{"compound": "Bi₄Se₃S₃", "space_group": "R3m, no. 160", "method": "ML-r2SCAN+rVV10", "gap slope with pressure [meV/GPa]": -109}